Approximate values from a learned model for materials that may not exist (not first-principles results).

We ran ML-r2SCAN on tetragonal Pd15BiSn4 [No. 123] and found that its estimated band gap E_g is 0.00 eV. When the trigonal Hf2PbB3 (0001) surface [No. 164] is calculated with ML-r2SCAN, the work function Φ is 4.54 eV. When the molybdenum disilicide/H-terminated diamond(100) interface is calculated with ML-r2SCAN, the interfacial energy γ is 2.54 J m-2. We ran ML-r2SCAN on the orthorhombic N2S3O (011) surface [No. 19] (from the bulk band edges) and found that its IP is 6.47 eV. When N_{O} in orthorhombic BaNiO2 [No. 63] is calculated with ML-HSE06 (remark: further charges may be stable), the (0/-1) CTL above the VBM is 1.38 eV. When melt-quenched amorphous boron aluminum oxide (B0.91Al0.09O1.5) is calculated with ML-r2SCAN with HSE06's shift (remark: a learned potential made the glass; this method failed a lab check), the estimated E_g (Tauc) is 7.83 eV. When Tl2SnClF5 [I4mm] is calculated with ML-r2SCAN+rVV10, the effective mass of electrons is 0.62 m_0. We ran ML-r2SCAN on V_{O}^{×} in tetragonal Ba2Sc3Sn2O2 [No. 139] (μ_O at the O-rich limit) and found that its defect formation energy is 6.71 eV. When a neutral O vacancy in BiCu3O4 [I4/mmm] (O-rich) is calculated with ML-r2SCAN, the defect formation energy is 2.21 eV. When triclinic V3CdI5F12 [No. 1] is calculated with ML-r2SCAN+U+rVV10, the m_h* is 2.22 m_0. We ran ML-r2SCAN+rVV10 with HSE06 band edges on hexagonal hafnium(0001)/orthorhombic TlAgTe(001) (remark: this method failed a lab check) and found that its n-type Schottky barrier height is 0.33 eV. We ran ML-r2SCAN with HSE06 band edges on P on O's site in ZnGeO3 [R3c] (remark: further charges may be stable) and found that its (0/-1) CTL above the VBM is 2.86 eV. When Se_{Mo} in hexagonal MoSeS (molybdenum sulfide selenide) [No. 186] is calculated with ML-DD-RSH-CAM (remark: further charges may be stable), the (0/-1) CTL above the VBM is 0.67 eV. We ran ML-r2SCAN+rVV10 with HSE06 band edges on Ca_{In} in chalcopyrite copper indium telluride (remark: further charges may be stable) and found that its (0/-1) CTL above the VBM is 0.02 eV. We ran ML-r2SCAN on a stack with a mixed oxide of tantalum (75%) and tellurium (25%) between amorphous SiO2 and amorphous HfO2 (remark: a learned potential made the glass; this method failed a lab check; the HfO2 is largely crystalline) and found that its shift in threshold voltage is -0.527 V. We ran ML-r2SCAN with HSE06 band edges on the TiCu2Al/silicon(100) interface, with interfacial Ge (remark: this method failed a lab check) and found that its n-type Schottky barrier height is 0.30 eV. We ran an ML model of a dielectric-dependent hybrid+SOC on the junction between silver niobate and potassium niobate on a (001) Sr0.5Pb0.5SnO3 substrate (remark: this method failed a lab check) and found that its valence band discontinuity ΔE_v (positive if higher in the first layer) is 0.50 eV. We ran ML-r2SCAN with HSE06 band edges on N_{O} in monoclinic Li3BO3 (lithium orthoborate) [No. 14] (remark: further charges may be stable) and found that its (0/-1) CTL above the VBM is 3.28 eV. We ran ML-PBEsol on PaNb3B11Pt3 [I4mm] and found that its modulus of rigidity (G) is 141 GPa. We ran ML-r2SCAN on a neutral Si vacancy in LaNbSi [P4/nmm] (Si-rich) and found that its defect formation energy is 3.51 eV. When tetragonal TaSn2 [No. 139] is calculated with ML-PBEsol+SOC, the intrinsic resistivity at 300 K is 24.1 micro-ohm cm. When amorphous Mg0.8Ba0.2O1 on InAs is calculated with ML-r2SCAN with hybrid band edges (remark: a learned potential made the glass; this method failed a lab check), the conduction band discontinuity ΔE_c (positive if higher in the insulator) is 2.97 eV. When the junction between InAsP (P fraction 0.5625) and In0.5625Ga0.4375As0.75Sb0.25 on a (001) InP substrate is calculated with ML-HSE06+SOC (remark: this method failed a lab check), the valence band discontinuity ΔE_v (positive if higher in the first layer) is -0.51 eV. When monoclinic LiSn2ICl4 [No. 12] is calculated with ML-r2SCAN+rVV10, the effective mass of electrons is 0.54 m_0.